ScOBr (Cmcm) (calculated at 300 K) was studied in ML-r2SCAN+rVV10, where its isotopically pure lattice thermal conductivity equals 7.3 W/(m K).
A (11-20) slab of Co3Pb3Bi4 (R-3) was studied in ML-r2SCAN+rVV10, where its work function equals 4.06 eV.
the KNb0.75Ta0.25O3–NaSbO3 heterointerface on a (001) SrTiO3 substrate was studied in an ML model of a dielectric-dependent hybrid with spin–orbit coupling (remark: this method failed a lab check), where its hole barrier from the first layer into the second equals 0.70 eV.
Within ML-HSE06 hybrid DFT, C2H12N6O8Se2Zn (I-42d) is found to have a predicted band gap of 5.97 eV.
Within ML-r2SCAN+rVV10, Tl3HgCl7 (Cm) is found to have a predicted band gap of 1.68 eV.
Y2Ga10Co2Mo3 (Cm) was studied in ML-r2SCAN meta-GGA, where its phonon-limited resistivity at 300 K equals 82 μΩ cm.
Within ML-r2SCAN meta-GGA, Y3NiZn3 (Imm2) is found to have a phonon-limited resistivity at 300 K of 73 μΩ cm.
Within ML-r2SCAN meta-GGA, amorphous Si–Al–La–O–N (22.8 at.% Si, 12.2 at.% Al, 4.3 at.% La, 41.3 at.% O and 19.4 at.% N) (remark: a learned potential made the glass) is found to have a formation energy of -2.42 eV/atom.
Within ML-DFT (PBEsol), InCo6CN (Pm-3) is found to have a phonon-limited resistivity at 300 K of 63 μΩ cm.
Within ML-r2SCAN+rVV10 with HSE06 band edges, V(110) deposited on LiNbO3(11−20) (lithium niobate structure) is found to have an electron barrier of 0.71 eV.
Within ML-r2SCAN with HSE06 band edges, S on Pr's site in BaPr2ZnS5 (I4/mcm) (remark: further charges may be stable; 4f levels left out) is found to have a transition level above valence band (+1/0) of 0.77 eV.
Sc3Zn3InGaFe16 (F-43m) was studied in ML-r2SCAN meta-GGA, where its formation energy equals -0.04 eV per atom.